Values estimated by a neural network for materials that may not exist (not calculations)

[ML-DFT-r2SCAN] Mg3AlGa2 (No. 71): plasma frequency = 6.6 eV
[ML-DFT-r2SCAN] YRhAs (No. 189): plasma frequency = 2.8 eV
[ML-DFT-r2SCAN] Yb2Co3Ru9 (No. 25): plasma frequency = 2.6 eV
[ML-DFT-r2SCAN] Zr2W3Al (No. 194): plasma frequency = 3.6 eV
[ML-DFT-r2SCAN] Mg12Zn5Ga6Sb8Mo4 (No. 164): plasma frequency = 1.9 eV
[ML-DFT-r2SCAN] Ni7Au2 (P-31m): plasma frequency = 5.8 eV
[ML-DFT-r2SCAN] Zr2NbZn8 (C2/m): plasma frequency = 3.0 eV
[ML-DFT-r2SCAN] Mg11Cu4In9 (Cmmm): plasma frequency = 6.0 eV